Task: estimate the ML-r2SCAN meta-GGA result for Nd2TiSiO7 (P2_1, no. 4).
Answer: elastic constant C44 64.8 GPa

Task: estimate the ML-r²SCAN+U+rVV10 shifted to the HSE06 gap result for Ba2CuCl6 (P21/c).
Answer: refractive index at 589 nm for light polarized along c 1.84

Q: What does ML-r2SCAN meta-GGA give for Lu6O8Au (R-3)?
A: The estimated E_g^SOC is 0.02 eV.

Q: What does ML-r²SCAN+U give for NaUI4Br2 (C2, no. 5)?
A: The splitting between the top valence band and the next same-spin band is 0.029 eV.